# Learned estimates of DFT results for known or invented materials (not first-principles results)

[ML-r²SCAN and r²SCAN+rVV10] Ca4Se3Te (space group P4/mmm): static dielectric constant = 11.2
[ML-r²SCAN and r²SCAN+rVV10] orthorhombic Be2ZnTe3 (space group #44): static dielectric constant = 9.0
[ML-r2SCAN] tetragonal InNO4 (space group #88): static dielectric constant = 13.6
[ML-r²SCAN+U and HSE06] orthorhombic FeKO2 (space group #33): static dielectric constant = 8.4